Machine-learning estimates, not calculations

## gallium nitride, Nb–Ga defect pair (Nb_Ga–Ga_i)
surrogate DFT-HSE06 results
remark: shallow levels aren't counted
E_CBM - E(+1/+2): 1.21 eV

## beta-gallium oxide, Cl–F defect pair (Cl_O–F_i)
surrogate DFT-HSE06 results
remark: shallow levels aren't counted
E_CBM - E(+1/+2): 3.84 eV

## monoclinic hafnium oxide (P2_1/c, No. 14), Y–Cr defect pair (Y_Hf–Cr_i)
ML-predicted DFT-HSE06 results
remark: shallow levels aren't counted
E_CBM - E(-1/0): 1.66 eV

## diamond cubic Si (Fd-3m), Ag on Si's site next to vanadium (V, which isn't a vacancy) on Si's site
ML-predicted DFT-HSE06 results
remark: shallow levels aren't counted
E_CBM - E(0/+1): 0.96 eV

## sapphire (alumina), Fe–O defect pair (Fe_Al–O_i)
ML-predicted DFT-HSE06 results
remark: shallow levels aren't counted
E_CBM - E(0/+1): 6.73 eV

## IGZO (P2/m, No. 10), Be–vacancy defect pair (BeIn–VGa), ordered alloy
estimated DFT-HSE06 results
remark: shallow levels aren't counted
E_CBM - E(-1/0): 1.79 eV

## zinc-blende AlAs (F-43m), Zr on Al's site next to interstitial Li
ML-DFT-HSE06 results
remark: shallow levels aren't counted
E_CBM - E(0/+1): 0.56 eV

## aluminum nitride, complex of Si substituting for Al and the vanadium interstitial
surrogate DFT-HSE06 results
remark: shallow levels aren't counted
E_CBM - E(+1/+2): 2.11 eV

## carbon (Fd-3m, No. 227), O–Zn defect pair (OC–ZnC)
ML-estimated DFT-HSE06 results
remark: shallow levels aren't counted
E_CBM - E(-2/-1): 1.2 eV

## rhombohedral LaAlO3 (R-3c), Ga on La's site next to I on O's site
ML-estimated DFT-HSE06 results
remark: shallow levels aren't counted
E_CBM - E(-1/+1): 0.87 eV

## beta-Si3N4 (P63/m), Si on N's site next to interstitial Cr
ML-DFT-HSE06 results
remark: shallow levels aren't counted
E_CBM - E(-1/0): 1.48 eV

## magnesium oxide, Na–Se defect pair (NaMg–SeO)
ML-DFT-HSE06 results
remark: shallow levels aren't counted
E_CBM - E(+2/+3): 6.2 eV

## zinc-blende SiGe (F-43m), interstitial Li next to interstitial Li, an ordered alloy
ML-DFT-HSE06 results
remark: shallow levels aren't counted
E_CBM - E(0/+2): 0.17 eV